# Estimates from a network trained on simulations for materials that may not exist (not calculations)

We ran ML-DD-RSH-CAM on Li on Hg's site in HgCdTe2 (Pmn21) (remark: further charges may be stable) and found that its (-/0) charge transition level above the VBM is 0.00 eV. When a substitutional C impurity at the Sb site (C_{Sb}) in DyPtSb (F-43m) is calculated with ML-r²SCAN with HSE06 band edges (remark: further charges may be stable; 4f levels left out), the (-/0) charge transition level above the VBM is 0.00 eV. We ran ML-r²SCAN with HSE06 band edges on a substitutional Sb impurity at the Sn site (Sb_{Sn}) in chalcopyrite BeSnP2 (remark: further charges may be stable) and found that its (-/0) charge transition level above the VBM is 1.60 eV. When a substitutional N impurity at the O site (N_{O}) in Lu(SeO3)H (P21/m) is calculated with ML-DFT-HSE06 (remark: further charges may be stable), the (-/0) charge transition level above the VBM is 2.07 eV. When a substitutional C impurity at the As site (C_{As}) in SrMg2As2 (P-3m1) is calculated with ML-DFT-HSE06 (remark: further charges may be stable), the (-/0) charge transition level above the VBM is 0.46 eV. When a substitutional F impurity at the S site (F_{S}) in tungsten(IV) sulfide (R3m) is calculated with ML-r²SCAN+rVV10 with HSE06 band edges (remark: further charges may be stable), the (-/0) charge transition level above the VBM is 1.33 eV. When S vacancy in CaZn3S4 (I-42m) is calculated with ML-DD-RSH-CAM (remark: further charges may be stable), the (-/0) charge transition level above the VBM is 3.74 eV. When a substitutional Sb impurity at the S site (Sb_{S}) in tantalum trisulphide (P-1) is calculated with ML-r²SCAN+rVV10 with HSE06 band edges (remark: further charges may be stable), the (-/0) charge transition level above the VBM is 0.82 eV. We ran ML-DD-RSH-CAM on a vacancy on the Ca sublattice (V_{Ca}) in CaSn2S3 (I4/mmm) (remark: further charges may be stable) and found that its (-/0) charge transition level above the VBM is 0.00 eV. When Sb on Te's site in Mg3TeSe2 (Cc) is calculated with ML-DFT-HSE06 (remark: further charges may be stable), the (-/0) charge transition level above the VBM is 1.46 eV. We ran ML-DFT-HSE06 on N on Si's site in Cu2CdSiTe2Se2 (Fmm2) (remark: further charges may be stable) and found that its (-/0) charge transition level above the VBM is 0.45 eV. We ran ML-DFT-HSE06 on Co on Mg's site in MgTiO3 (R-3) (remark: further charges may be stable) and found that its (-/0) charge transition level above the VBM is 4.51 eV. When a substitutional Fe impurity at the Hf site (Fe_{Hf}) in NaHf2(AsO4)3 (R-3c) is calculated with ML-DFT-HSE06 (remark: further charges may be stable), the (-/0) charge transition level above the VBM is 1.15 eV. We ran ML-r²SCAN+rVV10 with HSE06 band edges on antisite Se on the Ca sublattice (Se_{Ca}) in CaCuScSeS2 (Cmcm) (remark: further charges may be stable) and found that its (-/0) charge transition level above the VBM is 0.89 eV. When antisite Rb on the Sm sublattice (Rb_{Sm}) in Rb7Na3Sm7PS18 (P4/nbm) is calculated with ML-DD-RSH-CAM (remark: further charges may be stable; 4f levels left out), the (-/0) charge transition level above the VBM is 0.88 eV. We ran ML-r²SCAN with HSE06 band edges on a native N interstitial (N_{i}) in Ti2SiN4 (Pnma) (remark: further charges may be stable) and found that its (-/0) charge transition level above the VBM is 1.20 eV. We ran ML-r²SCAN with HSE06 band edges on N on O's site in LaVO4 (I41/amd) (remark: further charges may be stable) and found that its (-/0) charge transition level above the VBM is 2.27 eV. When a substitutional Si impurity at the Hf site (Si_{Hf}) in CaMgHf2O6 (C2/c) is calculated with ML-DFT-HSE06 (remark: further charges may be stable), the (-/0) charge transition level above the VBM is 5.60 eV. We ran ML-r²SCAN with HSE06 band edges on a vacancy on the Li sublattice (V_{Li}) in LiCuHgGeS4 (I-4) (remark: further charges may be stable) and found that its (-/0) charge transition level above the VBM is 0.12 eV. We ran ML-r²SCAN with HSE06 band edges on a substitutional Mg impurity at the Al site (Mg_{Al}) in aluminum trifluoride (R-3c) (remark: further charges may be stable) and found that its (-/0) charge transition level above the VBM is 3.09 eV. We ran ML-DD-RSH-CAM on a vacancy on the H sublattice (V_{H}) in C14H15N3O5S2 (P1) (remark: further charges may be stable) and found that its (-/0) charge transition level above the VBM is 3.65 eV. When a substitutional C impurity at the N site (C_{N}) in yttrium(III) nitride (Fm-3m) is calculated with ML-r²SCAN with HSE06 band edges (remark: further charges may be stable), the (-/0) charge transition level above the VBM is 0.71 eV. We ran ML-DFT-HSE06 on Li on Mg's site in Ca2MgBiSb (Cmc21) (remark: further charges may be stable) and found that its (-/0) charge transition level above the VBM is 0.00 eV. When interstitial N in ScAl4N5 (R3m) is calculated with ML-DFT-HSE06 (remark: further charges may be stable), the (-/0) charge transition level above the VBM is 2.44 eV. When a substitutional Al impurity at the C site (Al_{C}) in C5H14AsNO4 (P21) is calculated with ML-DFT-HSE06 (remark: further charges may be stable), the (-/0) charge transition level above the VBM is 3.48 eV. When a substitutional Ru impurity at the Mg site (Ru_{Mg}) in MgCdTeS (R3m) is calculated with ML-DFT-HSE06 (remark: further charges may be stable), the (-/0) charge transition level above the VBM is 1.21 eV. When Ag vacancy in Ag2SnSrS4 (Pmn21) is calculated with ML-DD-RSH-CAM (remark: further charges may be stable), the (-/0) charge transition level above the VBM is 0.20 eV. When a substitutional Cr impurity at the Sn site (Cr_{Sn}) in BaAu2SnS4 (C2221) is calculated with ML-DFT-HSE06 (remark: further charges may be stable), the (-/0) charge transition level above the VBM is 0.38 eV. When a substitutional Al impurity at the Si site (Al_{Si}) in carborundum (F-43m) is calculated with ML-r²SCAN with HSE06 band edges (remark: further charges may be stable), the (-/0) charge transition level above the VBM is 0.22 eV. When a substitutional F impurity at the O site (F_{O}) in LaV3O9 (P21/m) is calculated with ML-r²SCAN with HSE06 band edges (remark: further charges may be stable), the (-/0) charge transition level above the VBM is 3.99 eV. We ran ML-DD-RSH-CAM on a substitutional Sb impurity at the Te site (Sb_{Te}) in HgCd2Te2Se (Cmc21) (remark: further charges may be stable) and found that its (-/0) charge transition level above the VBM is 0.50 eV. We ran ML-r²SCAN+rVV10 with HSE06 band edges on a substitutional C impurity at the Te site (C_{Te}) in BaCuScTe2Se (Cmcm) (remark: further charges may be stable) and found that its (-/0) charge transition level above the VBM is 0.17 eV.